However they are worded, all statements below give machine-learned estimates of the named method's results, not calculations or measurements. Some random noise has been added.

Applied to the Sr(111)/TaN-terminated Ta2N(-12-11) (ε-Fe2N type) boundary decorated with a sheet density of 1.2e15 phosphorus atoms per cm² (remark: not checked against measurements), ML-r2SCAN meta-GGA gives the relaxed separation work as 2.5 J m⁻².
ML-r2SCAN meta-GGA predicts the separation energy per unit area (after relaxation, impurity kept on the side that minimizes the energy) for the Cu(111)/AlF3(01-12) (rhombohedral trifluoride type) stack with an amount of boron equivalent to 0.38 ML between the layers (remark: not checked against measurements) to be 0.42 J m⁻².
For a system consisting of a layer of TiN(001) on a substrate of WB(112) (α-MoB type) with 2.6e14 atoms/cm² of aluminum sandwiched between them (remark: this method has passed no lab check, and failed one on pairs that react), the ML-r2SCAN+rVV10 relaxed work of separation (impurity left on the energetically preferred surface) is 1.3 J m⁻².
With exchange and correlation described by ML-r2SCAN+rVV10, the work of separation (relaxed separated slabs minus the joined interface, per unit area, with the impurity on its preferred side) for the interface between Mg(0001) and Ti-terminated Ti2AlN(0001) (211 MAX type) containing an amount of boron equivalent to 0.17 ML (remark: this method has passed no lab check, and failed one on pairs that react) is about 2.7 J m⁻².
For the TiN(001)/SiO2(001) (α-cristobalite structure) interface after the addition of 4.2 atoms of phosphorus per square nanometre (remark: this method failed a lab check: a work of adhesion's change between two substrates), the relaxed interfacial work of separation expected from ML-r2SCAN+rVV10 is about 1.35 J m⁻².
The ML-r2SCAN+rVV10 prediction for the relaxed work of separation of a film of Sc(0001) on Si2N2O(110) (sinoite type) with a sheet density of 1.4e15 carbon atoms per cm² at the interface (remark: this method failed its lab check) is about 1.4 J m⁻².
Result for the Pt(111)/B-terminated ReB2(0001) (rhenium diboride type) stack with magnesium at 9.8 atoms per nm² between the layers (remark: not checked against measurements), ML-r2SCAN meta-GGA level, film-substrate work of separation (including relaxation, with the impurity remaining on the surface where it is more stable): 2.59 J m⁻².
We report the ML-r2SCAN meta-GGA impurity-modified work of separation for the Ir(111)/In2O3(0001) (corundum structure) stack with 0.62 ML of fluorine between the layers (remark: not checked against measurements) as 0.76 J m⁻².
Method: ML-r2SCAN+rVV10; property: separation energy per unit area (after relaxation, impurity kept on the side that minimizes the energy); structure: TiN(001) deposited over carbon at a coverage of 0.50 ML on TaSi2(10-11) (C40 type) (remark: this method has passed no lab check, and failed one on pairs that react); value: 0.6 J m⁻².
